Estimates, from a fitted model

# ML-estimated Poisson ratio; ML-estimated Debye temperature [K]; ML-estimated hardness [GPa]; ML-estimated bulk modulus [GPa]
Cr0.9Lu0.1, 0.28 466 7.4 157
GdFe3Co2Ge3Rh6, 0.33 305 6.3 183
LuAl3MoC4, 0.22 579 11 183
Ta7S12, 0.23 279 6.1 86
VAl, 0.27 537 4.1 134
TmMg4Al8, 0.23 436 4.0 67
Ti2TlNi, 0.34 268 4.3 123
Gd4Si(SO)4, 0.30 332 5.7 105
Na3ScMo3O12 (No. 29), 0.29 362 3.6 48.9
NaGaP2O7, 0.26 554 7.8 83
cerium monocarbide (CeC), 0.29 286 6.7 88
Sm2NbLaO7, 0.27 423 7.4 128
Zr6AlSiC4, 0.20 571 7.9 156
Ti0.85Sn0.15, 0.32 353 4.6 112
Zr5Hg17Si8, 0.32 193 2.6 84
ClF5, 0.28 184 0.70 8.1